README: all listed values are machine-learned estimates of what the stated method would give and should not be cited as calculations or measurements. Some random noise has been added.

Surrogate r²SCAN+rVV10 work of separation after relaxation for TiN (001) in contact with α-MoB-type MoB (112) across an interface containing S at a coverage of 1/4 ML (remark: this method has passed no lab check, and failed one on pairs that react): 0.7 J m⁻².
Estimated relaxed work of separation (cost per unit area of detaching the film, with the impurity on the more favourable face) for Al (111) in contact with TiSi-terminated Mn5Si3-type Ti₅Si₃ (0001) across an interface containing O at a dose of 1.3e15 cm^-2 (remark: this method has passed no lab check, and failed one on pairs that react) (surrogate r²SCAN+rVV10): 2.0 J m⁻².
With surrogate r²SCAN, the film-substrate work of separation (including relaxation, with the impurity remaining on the surface where it is more stable) for TiAl (101) in contact with HfO₂ (001) (tetragonal zirconia type) across an interface containing 2.6 Cr atoms per square nanometre (remark: not checked against measurements) is 1.1 J m⁻².
What does surrogate r²SCAN give for the relaxed work of separation (cost per unit area of detaching the film, with the impurity on the more favourable face) of a layer of Sb (0001) on a substrate of fluorite-type CoSi₂ (110) with 1.0e15 atoms/cm² of Mg sandwiched between them (remark: not checked against measurements)? 1.2 J m⁻².
Within surrogate r²SCAN, the relaxed separation energy per unit area for Cd (0001) on Al-terminated 211 MAX-type Ti₂AlN (0001) with B impurities at 3.7e14 cm⁻² trapped beneath the film (remark: not checked against measurements) comes to 0.60 J m⁻².
Going by surrogate r²SCAN+rVV10, the relaxed separation work for Nb (110) on orthorhombic perovskite-type LaScO₃ (010) with 12.2 C atoms per square nanometre where the two meet (remark: this method failed a lab check: a work of adhesion's change between two substrates) should be 2.2 J m⁻².
The surrogate r²SCAN+rVV10 work of separation (relaxed separated slabs minus the joined interface, per unit area, with the impurity on its preferred side) for Os (0001) bonded to rhenium diboride-type ReB₂ (112̄0) with 4.0 atoms of C per square nanometre in between (remark: this method has passed no lab check, and failed one on pairs that react) is 4.99 J m⁻².
For a system consisting of the Al (001)/orthorhombic perovskite-type LaScO₃ (100) boundary decorated with Cl impurities at 7.7e14 cm⁻² (remark: not checked against measurements), the surrogate r²SCAN relaxed film-substrate work of separation is 1.10 J m⁻².
The surrogate r²SCAN+rVV10 impurity-modified work of separation for Na (110) bonded to ZrO₂ (101) (tetragonal zirconia type) with B at a coverage of 2/3 ML in between (remark: this method failed a lab check: a work of adhesion's change between two substrates) is 0.7 J m⁻².
For Bi (0001) deposited over an amount of S equivalent to 1.14 ML on wurtzite-type GaN (101̄0) (remark: this method failed its lab check), the surrogate r²SCAN+rVV10 impurity-modified work of separation is 0.8 J m⁻².
In this work, the work of separation (relaxed, with the impurity staying on whichever surface gives the lower energy) for Rh (111)/delafossite-type PdCoO₂ (011̄2) with 1.2e15 F atoms per square centimetre between film and substrate (remark: this method has passed no lab check, and failed one on pairs that react) at the surrogate r²SCAN+rVV10 level is 2.01 J m⁻².
Surrogate r²SCAN+rVV10 puts the work of separation after relaxation for a layer of Ru (0001) on a substrate of molybdite-type MoO₃ (100) with 1.0e15 C atoms per square centimetre sandwiched between them (remark: this method failed a lab check: a work of adhesion's change between two substrates) at 1.1 J m⁻².
Note on Au (001) on rock salt-type MgO (001) with 12.6 S atoms per square nanometre trapped beneath the film (remark: not checked against measurements): work of separation (relaxed separated slabs minus the joined interface, per unit area, with the impurity on its preferred side) with surrogate r²SCAN is 0.4 J m⁻².
Method: surrogate r²SCAN+rVV10; property: relaxed separation work (lower of the values for leaving the impurity on the film or on the substrate); structure: the Ni (111)/Al₂O₃ (100) (β-gallia type) stack with 10.2 Cl atoms per square nanometre between the layers (remark: this method failed a lab check: a work of adhesion's change between two substrates); value: 0.47 J m⁻².
For the relaxed separation work (lower of the values for leaving the impurity on the film or on the substrate) for a layer of Cr (110) on a substrate of MnP-type NiGe (210) with N at 7.0 atoms per nm² sandwiched between them (remark: not checked against measurements), the surrogate r²SCAN value is about 1.8 J m⁻².
Turning to the La (111)/MnP-type PdSi (011) stack with C at 12.8 atoms per nm² between the layers (remark: not checked against measurements), the surrogate r²SCAN relaxed adhesion energy (work per area to split the interface, minimized over which surface keeps the impurity) amounts to 1.06 J m⁻².
Entry for a film of Ag (111) on B-terminated CuAl2-type W₂B (001) with C impurities at 7.6e14 cm⁻² at the interface (remark: this method has passed no lab check, and failed one on pairs that react): surrogate r²SCAN+rVV10 work of separation = 1.7 J m⁻².
